1. Cu4Ge [I4/m, no. 87]: ML-DFT (r2SCAN) E_f 0.0 eV per atom
2. a-Si6Sb7Se87: ML-r²SCAN+D3 (remark: a learned potential made the glass) energy of formation 0.0 eV per atom
3. interface of SrZrO3 with PbHfO3, strained to PbZr0.5Ti0.5O3 (001): an ML model of a dielectric-dependent hybrid + SOC (remark: this method failed a lab check) conduction band step from SrZrO3 to PbHfO3 -1.3 eV
4. CoThO3 [Pnma, no. 62]: ML-r²SCAN+U effective mass of a hole (m*h) 4 m0
5. MgTe/Zn0.125Cd0.25Mg0.625Te on CdTe(001): ML-HSE06 + SOC (remark: this method failed a lab check) conduction band step from MgTe to Zn0.125Cd0.25Mg0.625Te -0.4 eV
6. KCoPO3F·H2O [P21/c, no. 14]: ML-hybrid DFT (HSE06) predicted energy band gap 4.9 eV
7. SrAc2O4 [Pnma, no. 62]: ML-DFT (r2SCAN) E_f -3.3 eV per atom
8. TeSe3O [P1, no. 1]: ML-DFT (r2SCAN) r2SCAN high-frequency relative permittivity 8
9. CuAu(101) on ZrO2(110) (polar orthorhombic hafnia structure): ML-r²SCAN+rVV10 with HSE06 band edges Ec − EF at the interface 2.5 eV
10. Sc2NiGaGe5 [Amm2]: ML-DFT-PBEsol ρ(300 K) 33 uOhm cm
11. C7H9ClN4O [P-1, no. 2]: ML-r²SCAN+U (remark: without LO-TO splitting) highest-frequency Γ mode without LO–TO splitting 3268 cm-1
12. P63/mmc Zr (10-10) on F-43m CdSe (100), lattice match 3: ML-r²SCAN+rVV10 with HSE06 band edges (remark: this method failed a lab check) Ec − EF at the interface 0.1 eV
13. K2TlCuCl5 [P4/mmm, no. 123]: ML-r²SCAN+rVV10 predicted energy band gap 0.1 eV
14. InBr2 (2L): ML-r²SCAN+rVV10 (remark: this method failed a lab check) work of adhesion (Wad) 0.19 J/m2
15. Ga2MoO6 [P42/mnm], at 300 K: ML-DFT (r2SCAN) isotopically pure lattice thermal conductivity 5 W/(m K)
16. interface of Mg0.75Cd0.25S with GaAs, strained to GaAs (001): ML-HSE06 + SOC (remark: this method failed a lab check) conduction band step from Cd0.25Mg0.75S to GaAs -0.2 eV